Machine-learning estimates, not calculations

{"formula": "diamond cubic Si", "sg": "Fd-3m", "case": "complex of substitutional Sc on the Si sublattice and an O atom at an interstitial site", "xc": "estimated HSE06", "remark": "shallow levels aren't counted", "transition level for +1/0 relative to the VBM [eV]": 0.5}
{"formula": "α-quartz SiO2", "case": "F on O's site next to S on O's site", "xc": "ML-HSE06", "remark": "shallow levels aren't counted", "energy of the +1/-1 transition above the valence band top [eV]": 5.11}
{"formula": "cuprite Cu2O", "case": "Mg on Cu's site next to interstitial Cr", "xc": "ML-predicted HSE06", "remark": "shallow levels aren't counted", "+1/0 thermodynamic level (from VBM) [eV]": 1.51}
{"formula": "α-Al2O3", "case": "Cl on O's site next to interstitial F", "xc": "ML-predicted HSE06", "remark": "shallow levels aren't counted", "transition level above valence band (+2/+1) [eV]": 0.59}
{"formula": "β-Si3N4", "case": "C on the Si sublattice adjacent to substitutional Sn on the Si site", "xc": "ML-estimated HSE06", "binding energy of the complex formed via C_Si(0) + Sn_Si(0) → C_Si–Sn_Si(0) [eV]": 0.45}
{"formula": "bixbyite Y2O3", "case": "N_O substitutional defect immediately neighbouring Se on the O sublattice", "xc": "ML-estimated HSE06", "binding energy (positive if they attract) (between neutral defects) [eV]": 0.39}
{"formula": "wurtzite GaN", "sg": "P63mc", "case": "complex of the V_Ga defect and a single Mn interstitial at nearest-neighbour separation", "xc": "ML-HSE06", "binding energy (positive if they attract) (v_Ga(-1) + Mn_i(+1) → v_Ga–Mn_i(0)) [eV]": 5.18}
{"formula": "monoclinic ZrO2", "case": "nearest-neighbour configuration of the Zn-on-Zr substitution and Si substituting for Zr", "xc": "ML-estimated HSE06", "fixed-charge binding energy for Si_Zr(+1) + Zn_Zr(+1) → Si_Zr–Zn_Zr(+2) [eV]": 0.65}
{"formula": "hexagonal La2O3", "case": "calcium on the lanthanum site next to interstitial chromium", "xc": "ML-HSE06", "remark": "shallow levels aren't counted", "transition level above valence band (-2/-3) [eV]": 5.26}
{"formula": "rutile GeO2", "case": "Mo in interstitial configuration carrying total charge 0", "xc": "ML-estimated r2SCAN", "migration barrier [eV]": 1.71}
{"formula": "hafnon, HfSiO4", "case": "Ni interstitial next to substitutional Sb on the Si site", "xc": "ML-HSE06", "energy lowering upon pairing, Sb_Si(-1) + Ni_i(0) → Sb_Si–Ni_i(-1) [eV]": 0.84}
{"formula": "4H-SiC", "sg": "P63mc", "case": "Mg on Si's site next to Te on C's site", "xc": "ML-estimated HSE06", "energy gain upon Mg_Si(0) + Te_C(+2) → Mg_Si–Te_C(+2) [eV]": 1.62}
{"formula": "bulk 2H-WSe2", "case": "substitutional calcium on the tungsten sublattice paired with a N_i interstitial", "xc": "ML-predicted HSE06", "binding energy (positive if they attract) (Ca_W(0) + N_i(+1) → Ca_W–N_i(+1)) [eV]": 1.67}
{"formula": "α-Ge", "case": "1NN complex of Cu at an interstitial site with As on the Ge sublattice", "xc": "surrogate HSE06", "energy released by the reaction As_Ge(+1) + Cu_i(+1) → As_Ge–Cu_i(+2) [eV]": -0.3}
{"formula": "2H-WS2", "case": "Mg_W-Na_i pair", "xc": "ML-estimated HSE06", "remark": "shallow levels aren't counted", "transition level above valence band (-1/-2) [eV]": 0.64}
{"formula": "rutile SnO2", "case": "Cr interstitial next to a Cu atom at an interstitial site", "xc": "ML-estimated HSE06", "remark": "shallow levels aren't counted", "energy of the +1/0 transition below the conduction band bottom [eV]": 0.02}